Wherever a method is named below, the value is a machine-learned estimate of what it would give, not a calculation or measurement. Some random noise has been added.

Going by ML-predicted r2SCAN, the segregation energy (dopant energy at the best interface site minus that inside the semiconductor) for the Pt_i defect sitting between the Y2Au (relaxed from COD 2018284) film and the SiGe(001) surface (remark: an idealized interface) should be -3.2 eV.
ML-predicted r2SCAN+rVV10 relaxed adhesion energy (work per area to split the interface, minimized over which surface keeps the impurity) for the Al(111)/Ti-ended TiB2(0001) (aluminium diboride structure) interface after the addition of a sheet density of 5.4e14 B atoms per cm² (remark: this method has passed no lab check, and failed one on pairs that react): about 3.55 J/m².
Property: work of adhesion (energy per area to part the interface into relaxed surfaces, leaving the impurity where the energy is lower); system: a film of Au(111) on Re-ended ReB2(0001) (rhenium diboride structure) with 5.9e14 S atoms per square centimetre at the interface (remark: this method has passed no lab check, and failed one on pairs that react); ML-predicted r2SCAN+rVV10 value: 0.62 J/m².
Entry for a pair of adjacent defects in zinc-blende BAs comprising Zn on the B sublattice and the Ru interstitial: ML-predicted HSE06 pair dissociation energy (energy needed to split the neutral pair into isolated neutral defects) = about 2.6 eV.
ML-predicted r2SCAN+rVV10 | an overlayer of Pb(111) on Pb-ended tetragonal perovskite-type PbTiO3(100) with an amount of Ti equivalent to 1/4 ML at the buried interface (remark: this method failed a lab check: a work of adhesion's change between two substrates) | work of separation (relaxed, with the impurity staying on whichever surface gives the lower energy) | about 0.3 J/m²
With the ML-predicted HSE06 functional, the pairwise binding energy for the 1NN complex of the Si monovacancy with Hf on a host lattice site in silicon (remark: all defects neutral) works out to 3.2 eV.
The ML-predicted r2SCAN value of the solute segregation energy (energy with the dopant at its preferred interface site less that with it in the semiconductor) for an extra Cr atom between lattice sites at the buried interface of CaBi2-covered Si(001) (remark: an idealized interface) is about -1.19 eV.
In this work, the relaxed work of separation for an overlayer of Sn(100) on C49-type TiSi2(010) with Cl at a coverage of 0.62 ML at the buried interface (remark: not checked against measurements) at the ML-predicted r2SCAN level is about 0.33 J/m².
ML-predicted HSE06 | interstitial O and Sb occupying one Al site on neighbouring sites in wurtzite AlN | binding energy (cost of moving the two defects far apart, all species neutral) | about 3.35 eV
ML-predicted r2SCAN puts the bulk-to-interface segregation energy for a single Ru interstitial where ScGe meets SiGe(001) (remark: an idealized interface) at -1.8 eV.
The ML-predicted r2SCAN result for the dopant segregation energy of an interface between amorphous In0.8Nb0.2O1.7 and Si(001) containing substitutional Be on the Si site (remark: an idealized interface; a learned potential made the glass) is about -2.0 eV.
The ML-predicted HSE06 result for the pair binding energy of an extra Ru atom between lattice sites with the Nb_i defect as its nearest neighbour in θ-Al2O3 (remark: all defects neutral) is 2.6 eV.
ML-predicted r2SCAN | Sb(0001)/monazite-type LaPO4(010) with 0.75 ML of F between film and substrate (remark: not checked against measurements) | work of separation (relaxed separated slabs minus the joined interface, per unit area, with the impurity on its preferred side) | about 0.4 J/m2
